The accepted ML-estimated atomic volume of SmVIrO is 15.38 Å³ per atom.
The accepted ML-estimated atomic volume of Mg₂MnPd₃O₆ is 10.88 Å³ per atom.
The accepted ML-estimated atomic volume of SnPdRh₂ is 15.33 Å³ per atom.
The accepted ML-estimated atomic volume of LiZr₂CuF₁₁ is 13.17 Å³ per atom.
The accepted ML-estimated atomic volume of Ta₂Tl₂As₇HO₂₄ is 15.18 Å³ per atom.
The accepted ML-estimated atomic volume of LaAs₂.₈₅N₀.₁₅ is 24.9 Å³ per atom.
The accepted ML-estimated atomic volume of KCaF3 is 16.50 Å³ per atom.